Q: What does ML-DFT-r2SCAN give for Sr3P2H4 [R-3m]?
A: The r2SCAN-BTE orientationally averaged lattice thermal conductivity at room temperature in the isotopically pure limit is 3.1 W m⁻¹ K⁻¹.

Task: estimate the ML-DFT-HSE06 result for substitutional F on the O site in Ca2DyTaO6 (calcium dysprosium tantalum oxide) [P21/c] (remark: further charges may be stable; 4f levels left out).
Answer: charge-state transition level (+1/0) referenced to the VBM 5.2 eV

Task: estimate the ML-r2SCAN+U and HSE06 result for Cu8Fe2O5(AsO4)4 [C2].
Answer: ion-clamped dielectric constant 4.1

Task: estimate the ML-r2SCAN+rVV10 result for Ba6 In1 P2 Sb4 [C2/m].
Answer: bulk modulus B 33 GPa

Q: What does ML-DFT-r2SCAN give for Hf2S (hafnium sulfide) [C2/m]?
A: The shear modulus G is 62 GPa.

Task: estimate the ML-DFT-HSE06 result for BaEuCu4O8 (barium europium copper oxide) [I-4m2].
Answer: formation energy per atom -1.3 eV atom⁻¹

Q: What does ML-DFT-r2SCAN give for CuTiMoSi6 (copper titanium molybdenum silicide) [P2]?
A: The formation energy per atom is -0.3 eV atom⁻¹.

Q: What does ML-r2SCAN+D4 give for the (10-10) surface of F1 K1 Mo1 O2 [P31m]?
A: The surface formation energy is 0.9 J/m².

Task: estimate the ML-HSE06 + SOC result for the junction between Ga0.5In0.5As and In0.5Ga0.5As0.625P0.375 on Ge(110) (remark: this method failed a lab check).
Answer: conduction band lineup (second layer measured from the first layer) 0.2 eV

Task: estimate the ML-r2SCAN+rVV10 with HSE06 band edges result for P21/m Ir4Si5(001) on Fm-3m SrO(100) (remark: this method failed a lab check).
Answer: electron injection barrier 0.6 eV

Task: estimate the ML-RPBE result for the (1 0 -1) surface of Ba2MgO3 (barium magnesium oxide) [C2/c].
Answer: DFT-RPBE CH3 adsorption energy 1.4 eV

Q: What does ML-r2SCAN+rVV10 give for monolayer PtS2 on As(0001)?
A: The unrelaxed separation energy per unit area is 0.3 J/m².

Task: estimate the ML-r2SCAN+rVV10 result for the (0 0 1) surface of Sr-Ti-Zn-Cu compound Sr4TiZn2Cu3 [Pmmm].
Answer: vacuum work function 2.6 eV

Q: What does ML-r2SCAN+rVV10 with HSE06 band edges give for RuAl(110) deposited on BiOCl(001)?
A: The electron injection barrier is -0.1 eV.

Task: estimate the ML-r2SCAN+rVV10 result for the (114) surface of HfReO2 [Cmcm].
Answer: vacuum work function 4.0 eV

Q: What does ML-DFT-r2SCAN give for the Hf-Ru-Au compound Hf2RuAu6 [C2/m]?
A: The formation energy per atom is -0.4 eV atom⁻¹.

Q: What does ML-r2SCAN+rVV10 give for CH5N5O6PbS [P-1]?
A: The bulk modulus B is 30 GPa.

Task: estimate the ML-DFT-r2SCAN result for Ca-doped Ti at 600 K.
Answer: Gibbs free energy of grain boundary segregation -0.3 eV

Task: estimate the ML-DFT-r2SCAN result for La3Sc5O12 (lanthanum scandium oxide) [Ia-3d].
Answer: predicted energy gap 4.2 eV

Task: estimate the ML-DFT-HSE06 result for Rb3Cu2Cl9 (rubidium copper chloride) [P-3m1].
Answer: predicted energy gap 1.1 eV

Q: What does ML-r2SCAN+rVV10 give for Fm-3m Au(111) deposited on Cmcm TiSi2(021) (remark: this method failed a lab check)?
A: The separation work is 2.5 J/m².

Task: estimate the ML-r2SCAN+rVV10 result for Pm-3n V3Sb(100) deposited on Pna21 MgSiN2(120) (remark: this method failed a lab check).
Answer: separation work 3.0 J/m²

Task: estimate the ML-DFT-r2SCAN result for amorphous Al0.61Ta0.39O1.89 (remark: a learned potential made the glass).
Answer: static k value 12

Task: estimate the ML-DFT-r2SCAN result for CaCu6As4 [I4/mmm].
Answer: direction-averaged coefficient of linear thermal expansion (CLTE) at room temperature 20 ×10⁻⁶ K⁻¹

Task: estimate the ML-r2SCAN0 result for Ba6ThO8 (barium thorium oxide) [C2/c].
Answer: low-frequency dielectric constant 25

Task: estimate the ML-DFT-r2SCAN result for Si at infinite dilution in Mo.
Answer: solution energy referenced to the solute's elemental chemical potential -0.5 eV

Task: estimate the ML-DFT-HSE06 result for Sr15AcVO19 (strontium actinium vanadium oxide) [P21].
Answer: predicted energy gap 3.2 eV

Task: estimate the ML-DFT-r2SCAN result for the Si(110)/Ti2Ga3 interface.
Answer: interface energy 0.7 J/m²

Q: What does ML-DFT-r2SCAN give for BaMgHf2Ge2 (barium magnesium hafnium germanide) [P4mm]?
A: The free-carrier plasma frequency is 2.4 eV.

Q: What does ML-DFT-r2SCAN give for the SiGe(110)/Ga interface?
A: The interface energy is 0.7 J/m².

Task: estimate the ML-DFT-r2SCAN result for As2 B4 Ba4 O15 [R-3m].
Answer: r2SCAN-BTE orientationally averaged lattice thermal conductivity at room temperature in the isotopically pure limit 1.5 W m⁻¹ K⁻¹

Task: estimate the ML-r2SCAN+D3 result for amorphous Sb0.46Ge0.35Si0.12S0.07 (remark: a learned potential made the glass).
Answer: E_form 0.0 eV atom⁻¹